A fitted model's guesses (not calculations):

tetragonal V₅Sc₄Ir (space group No. 123) | ML-r²SCAN | modulus of rigidity (G) 51 GPa
tetragonal Hf₄Ni₃Sn₉O₂₀ (space group No. 75) | ML-r²SCAN | modulus of rigidity (G) 38 GPa
BaRu4P12 (space group Im-3) | ML-PBEsol | modulus of rigidity (G) 104 GPa
triclinic Y₆TiF₂₂ (space group No. 2) | ML-r²SCAN | modulus of rigidity (G) 43 GPa
orthorhombic Ta₄Mo₃Os (space group No. 47) | ML-PBEsol | modulus of rigidity (G) 115 GPa
K7Y4In14Sb3P15 (space group I4/mmm) | ML-r2SCAN+rVV10 | modulus of rigidity (G) 23 GPa
Ba3PON3 (space group P213) | ML-r2SCAN+rVV10 | modulus of rigidity (G) 28 GPa
trigonal BiScMoO₆ (space group No. 163) | ML-r2SCAN+rVV10 | modulus of rigidity (G) 65 GPa
cubic AcTiO₃ (space group No. 221) | ML-r²SCAN | modulus of rigidity (G) 95 GPa
triclinic HfSc₁₀ZnSi₁₃ (space group No. 1) | ML-PBEsol | modulus of rigidity (G) 71 GPa
rhombohedral Cr₃ReB₈W₃ (space group No. 160) | ML-r²SCAN | modulus of rigidity (G) 220 GPa
tetragonal Sr₂ZnSb₂ (space group No. 139) | ML-r²SCAN | modulus of rigidity (G) 18 GPa
tetragonal lead tetrafluoride (space group No. 109) | ML-r2SCAN+U | modulus of rigidity (G) 20 GPa
trigonal NaFe(SO₃)₂ (space group No. 164) | ML-r²SCAN | modulus of rigidity (G) 22 GPa
rhombohedral Ni₄Co₃ (space group No. 148) | ML-r²SCAN | modulus of rigidity (G) 103 GPa
monoclinic MgMn₂Au₈ (space group No. 12) | ML-r²SCAN | modulus of rigidity (G) 32 GPa
triclinic Li₈Sr₃Ca₃Si₄N₁₂ (space group No. 1) | ML-r²SCAN | modulus of rigidity (G) 64 GPa
orthorhombic CaVGaCu₅Au₁₀ (space group No. 36) | ML-r²SCAN | modulus of rigidity (G) 32 GPa
tetragonal Sr₂SmTa₃NiO₈ (space group No. 107) | ML-r²SCAN | modulus of rigidity (G) 93 GPa
Sm(NH2STe3)3·H2Te (space group P-1) | ML-r2SCAN+rVV10 | modulus of rigidity (G) 8 GPa
orthorhombic Ho₁₅AsP₂S₁₅ (space group No. 57) | ML-r²SCAN | modulus of rigidity (G) 53 GPa
cubic RhAu₄Bi (space group No. 216) | ML-r²SCAN | modulus of rigidity (G) 28 GPa
rhombohedral Ni₃Ru₄ (space group No. 146) | ML-r²SCAN | modulus of rigidity (G) 119 GPa
orthorhombic ordered ZnTe₀.₅S₀.₅ (space group No. 31) | ML-r2SCAN+rVV10 | modulus of rigidity (G) 30 GPa